Approximate values: calculated results with some random noise added.

If approximate PBE0 is used for the niobium-vacancy pair (Nb_Zr–V_O) in baddeleyite (zirconium dioxide), the resulting transition level ε(-2/-3) measured from the VBM is about 5.92 eV.
For AlAs on GaAs(001) with Cu incorporated interstitially at the interface (areal density 1.56 × 10¹⁴ cm⁻²), we find the approximate HSE06 hybrid DFT E(solute at interface) − E(solute in bulk GaAs) to be about -0.18 eV.
Next is the junction between Ge0.15625Si0.84375 and Sn0.03125Si0.96875, coherently strained to (001)-oriented Si0.75Ge0.25, where approximate HSE06 + SOC puts the hole barrier from Si0.84375Ge0.15625 into Si0.96875Sn0.03125 at about 0.1 eV.
For Ar migration by the interstitial mechanism in HfSiO4 (I41/amd, zircon-type, charge 0), we find the approximate r2SCAN meta-GGA upper bound to the energy barrier for migration in three dimensions to be 3.45 eV.
The approximate r2SCAN meta-GGA functional places the E(solute at interface) − E(solute in bulk Si0.5Ge0.5) for Be in place of Ge or Si at the interface of Si0.5Ge0.5 on Si(001) (0.84×10¹⁴ per cm²) (remark: the alloy is an ordered stand-in) at about 0.1 eV.
Density functional theory with approximate HSE06 hybrid DFT puts the binding energy for Fermi energy at mid-gap (energy released on pairing) for the aluminum-hydrogen pair (Al_Ga–H_i) in InGaZnO4 (IGZO) (P2/m, #10, alloy with ordered site occupancy) at about 0.2 eV.
Approximate PBE0 transition level ε(+2/+1) measured from the VBM for F on O's site next to a vacancy of O in cubic Sc2O3 (Ia-3): 4.67 eV.
Next is manganese hopping between interstitial positions in hexagonal boron nitride (q = +2, unpaired electrons: 5), where approximate HSE06 hybrid DFT puts the migration barrier within the (0 0 1) plane at about 0.52 eV.
Checked the approximate HSE06 hybrid DFT binding energy for (Be_Ga-Ga_As)^0 from Be_Ga^-1 + Ga_As^+1 (energy released on pairing) for the beryllium-gallium pair (Be_Ga–Ga_As) in zinc blende gallium(III) arsenide (F-43m, #216) and got about 0.6 eV.
Our approximate r2SCAN meta-GGA estimate of the intergranular segregation free energy for the Ni impurity in Au at T = 550 K is about 0.1 eV.
Checked the approximate HSE06 hybrid DFT binding energy for (Mg_Si-S_C)^+1 from Mg_Si^-1 + S_C^+2 (energy released on pairing) for the magnesium-sulfur pair (Mg_Si–S_C) in 4H-silicon carbide and got about 1.51 eV.
